Estimates, from a fitted model

# ML-estimated refractive index; ML-estimated Debye temperature Θ_D [K]; ML-estimated formation enthalpy [eV/atom]
Ag4NO3Ta | 2.61, 196, -0.91
Zn2Cu(NO4)2 | 1.76, 337, -0.86
Ni2H8S3N2O12 (P213) | 1.63, 440, -1.11
NbTm3O7 | 2.07, 435, -3.67
BaSrMgGe2O7 | 1.73, 391, -2.72
CuMg2O8P2 | 1.65, 533, -2.58
Sm3PBr3Cl9 | 1.89, 176, -2.01
Ca0.1Cd0.9O | 2.29, 332, -1.50
Ca0.38Sr0.279Pb0.031Ba0.31F2 | 1.47, 350, -4.12
Ca3Gd2Ge3O12 (Ia-3d) | 1.84, 462, -2.98
Rb2Zn2(SO4)3 (P213) | 1.56, 326, -1.85
Zn2MnIrO6 | 2.33, 413, -1.52
Mn2AlBr7 | 1.80, 133, -1.26
Y4MnS8 | 2.55, 311, -2.08
OH4CdCl3 | 1.64, 193, -0.96
Ir0.8Rh0.2S1.95 | 4.27, 329, -0.50
Cs3DyF6 | 1.44, 181, -3.52
TlK(MoO4)2 (C2/c) | 1.93, 226, -1.80
K6Pd5Cl22 | 1.94, 168, -1.25
Pb0.516Cd0.398Sn0.0425Sr0.0425F2 | 1.71, 236, -2.46
La3Ga5O12 | 1.94, 452, -2.85
KAlMo0.1S1.9O8 | 1.57, 434, -2.12
Rb2KScBr6 | 1.69, 148, -2.04
RbSm3SnS3O9 | 1.91, 332, -2.56